ML-r2SCAN+rVV10 with HSE06 band edges predicts that a sulfur atom occupying a fluorine lattice site (S$_{F}$) in C$_{32}$H$_{28}$F$_{6}$N$_{8}$O$_{4}$Zn in P-1 (remark: further charges may be stable) has a donor level (+/0) above E$_{v}$ of 1.74 eV.

ML-r²SCAN predicts that KMgP$_{3}$O$_{9}$ (010) in P2/c has an E$_{surf}$ of 0.52 J m⁻².

ML-r2SCAN+rVV10 predicts that a-Mg$_{14}$Ge$_{13.6}$B$_{12.4}$O$_{59.9}$ (remark: a learned potential made the glass) has a formation energy E$_{f}$ of -2.35 eV/atom.

ML-GGA-PBEsol predicts that Ta$_{2}$IrB in Cmcm has a modulus of rigidity of 138 GPa.

ML-HSE06+D3 predicts that AuAlSiTe$_{4}$ in I-4 has a predicted band gap E$_{g}$ of 1.64 eV.

ML-r2SCAN with HSE06's shift predicts that amorphous Zr38Al27Hf20Si15 oxide (remark: a learned potential made the glass; this method failed a lab check) has a predicted Tauc band gap of 5.44 eV.

ML-HSE predicts that Nd$_{8}$GaAl$_{7}$O$_{24}$ in R-3 has a static dielectric constant ε$_{0}$ of 25.5.

ML-r2SCANh predicts that MgVSiO$_{5}$ in P1 has a static dielectric constant ε$_{0}$ of 14.0.